Estimates for ideal, clean interfaces

[estimated r²SCAN+rVV10] tetragonal YSi2(103)/CuSe2(001) interface: work of separation per unit area = 1.42 J m⁻²
[estimated r²SCAN+rVV10] VIr3(110)/GdScO3(100) interface (remark: this method failed a lab check: work of separation): work of separation per unit area = 2.84 J m⁻²
[estimated r²SCAN+rVV10] Fd-3m NdPt2(100) on I4/mmm TaNi2(112): work of separation per unit area = 3.88 J m⁻²
[estimated r²SCAN+rVV10] P-3m1 ZrS2(0001) on Pnma BaBr2(001): work of separation per unit area = 0.26 J m⁻²
[estimated r²SCAN+rVV10] YCu5(10-10)/SrHg(111) interface: work of separation per unit area = 1.83 J m⁻²
[estimated r²SCAN+rVV10] Pd4S(001)/Na(110) interface: work of separation per unit area = 1.94 J m⁻²
[estimated r²SCAN+rVV10] Zr3Te(100)/Pt(110) interface: work of separation per unit area = 5.4 J m⁻²
[estimated r²SCAN+rVV10] Im-3m Nb(110) on F-43m ZnSe(110) (remark: this method failed a lab check: work of separation): work of separation per unit area = 2.11 J m⁻²
[estimated r²SCAN+rVV10] Be(0001)/InVO4(011) interface (remark: this method failed a lab check: work of separation): work of separation per unit area = 1.36 J m⁻²
[estimated r²SCAN+rVV10] TaN(10-11) (P-62m)/TmAu(110) interface: work of separation per unit area = 2.79 J m⁻²
[estimated r²SCAN+rVV10] Pd(100)/Ta3Al2C(100) interface: work of separation per unit area = 4.88 J m⁻²
[estimated r²SCAN+rVV10] Mg(0001) on Ti2N(110) (remark: this method has passed no lab check, and failed one on pairs that react): interface separation energy = 2.2 J m⁻²